Estimates for ideal, clean interfaces

Within ML-estimated r²SCAN+rVV10, P42/mnm RuO2(100) on Pm-3m TiIr3(110) is found to have a work of separation of 3.37 J/m².
tetragonal Hf₃Te₂(001) on tetragonal TiAl₃(001) was studied in ML-estimated r²SCAN+rVV10, where its work of separation equals 1.62 J/m².
Within ML-estimated r²SCAN+rVV10, orthorhombic Ti₃B₄(001) on rutile-type RuO₂(110) is found to have a work of separation of 5.83 J/m².
Within ML-estimated r²SCAN+rVV10, TiO₂(101) (I4₁/amd) on loellingite FeAs₂(010) is found to have a work of separation of 0.55 J/m².
Within ML-estimated r²SCAN+rVV10, cubic Laves phase MgCu₂(111) on rhombohedral RbNdSe₂(101̄4) (remark: this method failed a lab check: work of separation) is found to have a work of separation of 1.02 J/m².
a Ca(111) coating on MgF₂(101) was studied in ML-estimated r²SCAN+rVV10 (remark: this method failed a lab check: a work of adhesion's change between two substrates), where its work of separation equals 0.66 J/m².
Within ML-estimated r²SCAN+rVV10, a Pd(001) coating on Sc-ended ScB₂(112̄1) (remark: this method has passed no lab check, and failed one on pairs that react) is found to have a work of separation of 3.87 J/m².
tetragonal Pt₃Ge(211) on cubic Fe₄N(111) was studied in ML-estimated r²SCAN+rVV10, where its work of separation equals 4.28 J/m².
Within ML-estimated r²SCAN+rVV10, orthorhombic NiSi(001) on tetragonal YB₄(001) is found to have a work of separation of 3 J/m².
a Cr(110) coating on Y₂SiO₅(1̄11) was studied in ML-estimated r²SCAN+rVV10 (remark: this method failed a lab check: a work of adhesion's change between two substrates), where its work of separation equals 1.64 J/m².
tetragonal VNi₃(101) on hexagonal YGa₂(101̄1) was studied in ML-estimated r²SCAN+rVV10, where its work of separation equals 3.77 J/m².
a V(110) coating on ZnO(101̄0) was studied in ML-estimated r²SCAN+rVV10 (remark: this method failed a lab check: a work of adhesion's change between two substrates), where its work of separation equals 2.7 J/m².
body-centered cubic V(111) on t-HfO₂(101) was studied in ML-estimated r²SCAN+rVV10 (remark: this method failed a lab check: work of separation), where its work of separation equals 2.35 J/m².
Li(110) on Ti-ended Ti5Si3(10−11) (Mn5Si3 structure) was studied in ML-estimated r²SCAN+rVV10 (remark: this method has passed no lab check, and failed one on pairs that react), where its work of separation equals 1.88 J/m².
a Ce(111) coating on ZnO(112̄0) was studied in ML-estimated r²SCAN+rVV10 (remark: this method failed a lab check: a work of adhesion's change between two substrates), where its work of separation equals 2.37 J/m².
Within ML-estimated r²SCAN+rVV10, rhombohedral LiPb(101̄1) on hexagonal WC(112̄0) is found to have a work of separation of 2.34 J/m².
Within ML-estimated r²SCAN+rVV10, hexagonal YCuO₂(101̄0) on tetragonal Th₂N₂Te(101) is found to have a work of separation of 0.97 J/m².
Pm-3m LuPd(100) on F-43m CuCl(100) was studied in ML-estimated r²SCAN+rVV10 (remark: this method failed a lab check: work of separation), where its work of separation equals 2.79 J/m².
Within ML-estimated r²SCAN+rVV10, cubic HoTe(100) on orthorhombic RuP₂(101) (remark: this method failed a lab check: work of separation) is found to have a work of separation of 1.95 J/m².
Within ML-estimated r²SCAN+rVV10, orthorhombic Ca₃SiO(100) on cubic CdTe(110) is found to have a work of separation of 1.28 J/m².
a Ca(001) coating on β-gallia-structured Ga₂O₃(010) was studied in ML-estimated r²SCAN+rVV10 (remark: this method failed a lab check: a work of adhesion's change between two substrates), where its work of separation equals 3.06 J/m².
Within ML-estimated r²SCAN+rVV10, tetragonal TaMoN(001) on cubic ScPt(110) is found to have a work of separation of 1.81 J/m².
orthorhombic IrSi(101) on rhombohedral RbDyO₂(101̄4) was studied in ML-estimated r²SCAN+rVV10 (remark: this method failed a lab check: work of separation), where its work of separation equals 1.09 J/m².
body-centered cubic Li(110) on layered LiNbO₂(0001) was studied in ML-estimated r²SCAN+rVV10 (remark: this method failed a lab check: work of separation), where its work of separation equals 1.01 J/m².